According to an ML model of a dielectric-dependent hybrid with spin–orbit coupling, the interface of CaSn₀.₂₅Hf₀.₇₅O₃ with LaSc₀.₂₅Al₀.₇₅O₃, pseudomorphic on LaScO₃(001) (remark: this method failed a lab check) has a hole barrier from the first layer into the second of -0.58 eV.

At the ML-r2SCAN with hybrid band edges level, amorphous Ti2Y2O7 on monolayer WSe2 (remark: a learned potential made the glass; this method failed a lab check) shows an electron barrier of 1.28 eV.

According to ML-r2SCAN+rVV10, the TlCu₂PSe₃(210) surface (P2₁3, cubic) has a surface energy of 0.36 J/m2.

At the ML-HSE06 level, O on N's site in Sr7TiN6 (Pbcn) (remark: further charges may be stable) shows a transition level above valence band (+1/0) of 2.20 eV.

At the ML-r2SCAN+rVV10 level, Ta2WSe2O4 (P3m1) shows a plasma frequency of 2.23 eV.

At the ML-r2SCAN level, Ta₃Cr₃GaSi (Pnc2, orthorhombic) shows an estimated band gap of 0.00 eV.

At the ML-r2SCAN level, BeSi₅As₂ (P4̄m2, tetragonal) shows a shear modulus of 66 GPa.

According to ML-r2SCAN+U, SrAg2MnV2O8 (C2/c) has a bulk modulus of 86 GPa.

According to ML-r2SCAN+rVV10, the Zn₂Ge₂Sb₃P(111) surface (C2, monoclinic) has a surface energy of 0.74 J/m2.

According to ML-r2SCAN+D3, amorphous Ga₅Ge₁₀Sb₁₅Se₇₀ (remark: a learned potential made the glass) has an estimated gap without tail states of 1.45 eV.

According to ML-r2SCAN with HSE06's shift, amorphous Zr₀.₃₉La₀.₂₅Al₀.₂₂Mg₀.₁₄O₁.₆₂₅ (remark: a learned potential made the glass; this method failed a lab check) has an estimated Tauc gap of 5.39 eV.

According to ML-HSE06, BaRaHg₂F₈ (P6₃cm, hexagonal) has an estimated band gap of 4.30 eV.